Surrogate-model predictions

Pm-3m ZrIr3(100) on a F-43m ScPtSb(100) substrate was studied in ML-r2SCAN+rVV10 (remark: this method failed a lab check: work of separation), where its ideal work of separation equals 3.27 J/m². Within ML-r2SCAN+rVV10, Pm-3m VIr3(110) on a P4/mmm CoPt(100) substrate is found to have an ideal work of separation of 6.52 J/m². the interface between Pb(001) and Hf-terminated HfB2(0001) was studied in ML-r2SCAN+rVV10 (remark: this method has passed no lab check, and failed one on pairs that react), where its ideal work of separation equals 2.49 J/m². the interface between Pb(001) and B-terminated Mo2B(001) was studied in ML-r2SCAN+rVV10 (remark: this method has passed no lab check, and failed one on pairs that react), where its ideal work of separation equals 1.6 J/m².